A (101) slab of monoclinic Ca3Si3P4N4 (Cm, no. 8) was studied in ML-r2SCAN, where its half the trace of the surface stress tensor (tensile positive) equals 0.6 N/m.
A (101) slab of tetragonal Gd2HfAlC (P4/mmm, no. 123) was studied in ML-r2SCAN, where its half the trace of the surface stress tensor (tensile positive) equals 1.2 N/m.
A (001) slab of triclinic BaFe2TaO6(O2) (P-1, no. 2) was studied in ML-r2SCAN, where its half the trace of the surface stress tensor (tensile positive) equals 0.1 N/m.
A (110) slab of tetragonal ErMn4Fe8 (I4/mmm, no. 139) was studied in ML-r2SCAN, where its half the trace of the surface stress tensor (tensile positive) equals 0.7 N/m.
Within ML-r2SCAN, a (10-16) slab of trigonal Ta3Mn4NbCoIr3 (P3m1, no. 156) is found to have a half the trace of the surface stress tensor (tensile positive) of 2.2 N/m.
Within ML-r2SCAN, a (01-12) slab of rhombohedral BaZn2S4 (R-3, no. 148) is found to have a half the trace of the surface stress tensor (tensile positive) of 0.3 N/m.
A (211) slab of L12 Cu3Zn was studied in ML-r2SCAN, where its half the trace of the surface stress tensor (tensile positive) equals 1.9 N/m.
The (100) surface of BaCuScSeS2 (Cmcm) was studied in ML-r2SCAN, where its half the trace of the surface stress tensor (tensile positive) equals 0.5 N/m.